Machine-learning estimates for possibly hypothetical materials (not calculations):

ML-r2SCAN, of the electrons alone, at long wavelengths predicts that KNa2AsO4 (space group Pmn2_1) has a birefringence of 0.014. ML-HSE06, on the structure from r2SCAN+U, of the electrons alone, at long wavelengths gives Sr3La2Ni2OsO10 (space group R-3) a birefringence of 0.052. ML-DFT-HSE06 predicts that CaLaAlWO6 (space group P1) has a birefringence of 0.083. ML-HSE06, on the structure from r2SCAN+U, of the electrons alone, at long wavelengths gives the yttrium ruthenium oxide Y2Ru2O7 (space group I4_1/a) a birefringence of 0.026. ML-DFT-r2SCAN gives Be2ZnPo3 (space group Fdd2) a birefringence of 0.028. ML-r2SCAN and r2SCAN+rVV10 gives DyCu3S3 (space group R-3) a birefringence of 0.193. ML-DFT-r2SCAN predicts that the bismuth scandium indium oxide BiScIn2O6 (space group R3) has a birefringence of 0.068. ML-DFT-r2SCAN predicts that the thallium indium fluoride TlInF6 (space group P1) has a birefringence of 0.033. ML-LDA, of the electrons alone, at long wavelengths gives Ba4LaZrGaO10 (space group C2/m) a birefringence of 0.046. ML-DFT-HSE06 gives the strontium niobium oxide Sr6Nb2O11 (space group P1) a birefringence of 0.023. ML-r2SCAN and HSE06 predicts that the sodium hafnium fluoride Na3HfF7 (space group Cm) has a birefringence of 0.010. ML-r2SCAN, of the electrons alone, at long wavelengths predicts that Ti2O3(TeO3) (space group P2_1) has a birefringence of 0.156. ML-r2SCAN+U and HSE06 gives the magnesium zinc barium oxide Mg6ZnBaO8 (space group P4/mmm) a birefringence of 0.010. ML-r2SCAN and r2SCAN+rVV10 gives CsH3PO3F (space group P2_1/c) a birefringence of 0.031. ML-DFT-HSE06 predicts that BiSCl (space group Pnma) has a birefringence of 0.435. ML-DFT-r2SCAN predicts that the tin tantalum oxide SnTa2O6 (space group P-31m) has a birefringence of 0.129. ML-DFT-r2SCAN predicts that Hg(CN)2 (space group I-42d) has a birefringence of 0.078. ML-DFT-r2SCAN gives the gadolinium tantalum oxide Gd4Ta2O11 (space group P-1) a birefringence of 0.061. ML-DFT-HSE06 predicts that the magnesium manganese fluoride MgMnF4 (space group Cmmm) has a birefringence of 0.024. ML-DFT-HSE06 gives the cesium samarium telluride CsSmTe2 (space group R-3m) a birefringence of 0.283. ML-DFT-HSE06 predicts that MgSc3Al2InTe2Se8 (space group R-3m) has a birefringence of 0.150. ML-DFT-r2SCAN predicts that RaBOF3 (space group P2_1/c) has a birefringence of 0.023. ML-HSE06, on the structure from r2SCAN, of the electrons alone, at long wavelengths predicts that NiMoO4 (space group P2/c) has a birefringence of 0.188. ML-DFT-HSE06 gives the silver aluminum tin telluride AgAlSnTe4 (space group Pmn2_1) a birefringence of 0.096. ML-r2SCAN, of the electrons alone, at long wavelengths gives ScAl7H8C5N18 (space group Cm) a birefringence of 0.231. ML-r2SCAN, of the electrons alone, at long wavelengths gives Ra3La2Zr3Sc3AlO18 (space group Pc) a birefringence of 0.029. ML-DFT-r2SCAN predicts that the bismuth silver oxide BiAgO2 (space group C2/m) has a birefringence of 0.197. ML-r2SCAN and r2SCAN+rVV10 predicts that Cu2InGaTe2Se2 (space group C2) has a birefringence of 0.049. ML-DFT-r2SCAN predicts that the hafnium gold antimonide Hf3Au4Sb4 (space group I-42m) has a birefringence of 0.037. ML-HSEsol, of the electrons alone, at long wavelengths gives Sr2Hg3Ga2Ir2Cl6 (space group P-1) a birefringence of 0.852. ML-DFT-HSE06 gives Ba3BCNBr2 (space group I4/mcm) a birefringence of 0.149. ML-HSE06, of the electrons alone, at long wavelengths gives ZrTi3S8 (space group Pc) a birefringence of 1.200.